Surrogate-model predictions for materials that may not exist (not simulated directly).

Pm-3m FeCo(110) on I4/mmm MoGa2(001) | ML-r2SCAN+rVV10 (remark: this method failed a lab check) | work per unit area to separate the interface into two free surfaces 3.61 J m⁻²
glassy Te0.7Ti0.22Sr0.08O1.92 | ML-r2SCAN with HSE06's shift (remark: a learned potential made the glass; this method failed a lab check) | predicted E_Tauc 3.59 eV
NbGa3 on Ge(110) | ML-r2SCAN with HSE06 band edges (remark: this method failed a lab check) | Schottky barrier to the conduction band 0.55 eV
Gd4Y4O11F2 in P-1 | ML-DFT-r2SCAN (remark: without LO-TO splitting) | highest-frequency Γ mode without LO–TO splitting 616 cm^-1
Al3InGaN5 in P212121 | ML-DFT-r2SCAN | direction-averaged coefficient of linear thermal expansion (CLTE) at 300 K 3.5 ×10⁻⁶ K⁻¹
glassy silicon strontium boron oxynitride (Sr/(Si+Sr+B) = 0.29, B/(Si+Sr+B) = 0.08, N/(N+O) = 0.45) | ML-DFT-r2SCAN (remark: a learned potential made the glass) | total dielectric constant (electronic + ionic) 8.9
glassy boron silicon calcium oxynitride (Si/(B+Si+Ca) = 0.28, Ca/(B+Si+Ca) = 0.27, N/(N+O) = 0.32) | ML-r2SCAN+rVV10 (remark: a learned potential made the glass) | tensile modulus 76 GPa
Er2Co7B3 in P1 | ML-DFT-PBEsol | heat of formation -0.46 eV/atom
Cu(Mg) alloy at 600 K | ML-DFT-r2SCAN | grain boundary segregation free energy -0.46 eV
SrTiO3(110) with a ZnGa2Te4(100) overlayer | ML-r2SCAN+rVV10 with HSE06 band edges | Ev(ZnGa2Te4) - Ev(SrTiO3) 1.43 eV
La7RhPt4 in Cm | ML-DFT-r2SCAN | predicted energy gap 0.00 eV
CaCoSi3 in I4mm | ML-DFT-r2SCAN | ωp 4.26 eV
amorphous SiO2–HfO2 dielectric stack incorporating a layer of Ge–Rb–O with cation fractions of 75% Ge and 25% Rb | ML-DFT-r2SCAN (remark: a learned potential made the glass; this method failed a lab check; the HfO2 is largely crystalline) | ΔVth -0.700 V
ZnMn3Te4 in P-43m, neutral Te vacancy, Te-rich | ML-r2SCAN+rVV10 | formation energy 3.69 eV
(11-23) GaSrO3 surface in P-31m, from the bulk band edges | ML-DFT-r2SCAN | ionisation energy 5.67 eV
amorphous S46Se54 | ML-r2SCAN with HSE06's shift (remark: a learned potential made the glass; this method failed a lab check) | predicted E_Tauc 1.83 eV